Surrogate-model predictions

crystal  symmetry  system  method  result
o-hafnium(IV) oxide  Pca2₁  aluminum-manganese pair (Al_{Hf}–Mnᵢ)  estimated HSE  complex binding energy for (Al_{Hf}-Mnᵢ)′ from Al_{Hf}′ + Mnᵢ× (positive means attraction) 0.63 eV
h-BN  P63/mmc  Ga on B's site next to interstitial vanadium (V, which isn't a vacancy)  estimated HSE  complex binding energy for Fermi energy at the valence band edge (positive means attraction) 0.52 eV